These calculated values have been blurred a little, so none is exact

At the approximate HSE06 level, the Sn_Hf-V_Hf pair in monoclinic HfO2 (remark: the host may rearrange around Sn_Hf–v_Hf(-1); Sn_Hf–v_Hf can rearrange into a lower defect; the host may rearrange around v_Hf(-1)) shows a binding energy (attraction positive) for Sn_Hf(0) + v_Hf(-1) → Sn_Hf–v_Hf(-1) of -0.02 eV.